Estimated by a model fitted to DFT

According to surrogate r2SCAN+rVV10, Ni3Sn4(20-1) (C2/m)/calcium hydride iodide (001) (P4/nmm) (remark: this method failed a lab check: work of separation) has a W_sep of 0.28 J/m^2.
At the surrogate r2SCAN+rVV10 level, LaZn5(10-10) (P6/mmm)/InGaN2(100) (Pmc21) [wurtzite (11-20)] (remark: this method failed a lab check: work of separation) shows a W_sep of 2.42 J/m^2.
According to surrogate r2SCAN+rVV10, molybdenum phosphide (10-11) (P-6m2)/ErNiSb(110) (F-43m) (remark: this method failed a lab check: work of separation) has a W_sep of 2.84 J/m^2.
At the surrogate r2SCAN+rVV10 level, NbRh3(111) (Pm-3m)/potassium magnesium fluoride (110) (Pm-3m) (remark: this method failed a lab check: work of separation) shows a W_sep of 0.74 J/m^2.
According to surrogate r2SCAN+rVV10, sodium iodide (110) (Fm-3m)/yttrium borate (100) (Cmcm) has a W_sep of 1.08 J/m^2.
At the surrogate r2SCAN+rVV10 level, tin selenide (010) (Cmcm)/Sr3As4(110) (Fdd2) shows a W_sep of 0.6 J/m^2.
According to surrogate r2SCAN+rVV10, mercury polonide (100) (Fm-3m)/yttrium dihydride (111) (Fm-3m) has a W_sep of 1.86 J/m^2.
According to surrogate r2SCAN+rVV10, strontium polonide (100) (Fm-3m)/hafnium oxide (110) (Fm-3m) has a W_sep of 0.74 J/m^2.
At the surrogate r2SCAN+rVV10 level, a vanadium(110)/PtCoO2(01−12) stack (remark: this method has passed no lab check, and failed one on pairs that react) shows a W_sep of 4.57 J/m^2.
At the surrogate r2SCAN+rVV10 level, SrHg(100) (Pm-3m)/neodymium oxybromide (001) (P4/nmm) (remark: this method failed a lab check: work of separation) shows a W_sep of 0.66 J/m^2.
At the surrogate r2SCAN+rVV10 level, P21/m HfTe3(001) on Fm-3m Na2S(111) (remark: this method failed a lab check: work of separation) shows a W_sep of 0.34 J/m^2.
At the surrogate r2SCAN+rVV10 level, Ag(001) on LiTaO3(11−20) (lithium niobate structure) (remark: this method failed a lab check: a work of adhesion's change between two substrates) shows a W_sep of 0.77 J/m^2.